None of the values below was calculated or measured; each is a machine-learned estimate of what the named method would yield. Some random noise has been added.

With the surrogate HSE06 functional, the total cluster binding energy for the vacancy-dopant cluster ZnC2V in silicon (remark: all defects neutral) works out to 2.4 eV.
Here the binding energy (neutral pair relative to its separate neutral parts, positive if bound) for Sc substituting for W and an added Nb atom on top of the layer in adjacent positions in the 1L-WSe2 lattice is given by surrogate HSE06 as 1.7 eV.
Surrogate HSE06 puts the binding energy Eb for neutral defects (positive if bound) for the complex formed by selenium on a lattice site and an iron interstitial defect in Ge at about 1.3 eV.
Surrogate HSE06 predicts the binding energy (positive if they attract) (between neutral defects) for the (P_{N}–Pt_{i}) defect complex in wurtzite GaN (#186) to be 1.3 eV.
Property: segregation energy (energy change on moving the dopant from inside the semiconductor to its most stable interface site); system: a single Co interstitial at the interface that Si(001) forms with TaYO4 (remark: an idealized interface; a learned potential made the glass); surrogate r²SCAN value: 0.2 eV.
The surrogate r²SCAN relaxed interfacial work of separation for the Ir(001)/TiN(001) boundary decorated with Ti at 5.0 atoms per nm² (remark: not checked against measurements) is 2.1 J m⁻².
For the binding energy (positive if they attract) (between neutral defects) for a complex of Ru at the Zn position and Te at the Se position in cubic ZnSe, the surrogate HSE06 value is 0.76 eV.
The short answer is that the surrogate HSE06 incremental interstitial binding energy for the defect in diamond cubic Si (Fd-3m) made by adding a single Ta interstitial to the InV cluster (remark: all defects neutral) is about 2.4 eV.
Going by surrogate r²SCAN, the interfacial segregation energy for one Co atom in an interstitial position at the interface that Si(001) forms with Mo (remark: an idealized interface) should be -2.33 eV.
Entry for Al on Si's site next to interstitial W in diamond cubic Si (Fd-3m): surrogate HSE06 binding energy (positive if they attract) (between neutral defects) = 1.81 eV.
Our surrogate r²SCAN estimate of the relaxed separation work (lower of the values for leaving the impurity on the film or on the substrate) for the Ni(111)-on-IrO2(110) interface carrying 1/2 ML of Ti (remark: not checked against measurements) is about 2.9 J m⁻².
Within surrogate HSE06, the association energy for neutral pair from neutral constituents (energy cost of separating the pair) for the Bi–H complex (Bi_{S}–H_{i}) in zincblende zinc monosulfide (F-43m) comes to 3.3 eV.
Using surrogate HSE06, we find that the binding energy (positive if they attract) (between neutral defects) for Bi on Ge's site next to interstitial W in zinc-blende SiGe (F-43m, an ordered alloy) is about 0.0 eV.
In the case of V(110) in contact with Zr-terminated Zr2SnC(0001) across an interface containing H at a dose of 2.0e14 cm^-2 (remark: not checked against measurements), the work of adhesion (energy per area to part the interface into relaxed surfaces, leaving the impurity where the energy is lower) from surrogate r²SCAN is 3.6 J m⁻².
The surrogate HSE06 value of the binding energy (positive if they attract) (between neutral defects) for substitutional palladium on the zinc site complexed with a missing selenium atom in zinc selenide ZnSe is 1.72 eV.
The surrogate HSE06 data give the interstitial-to-cluster binding energy for an interstitial Na atom held at the vacancy-dopant cluster BiV in Si-I (remark: all defects neutral) as 2.3 eV.
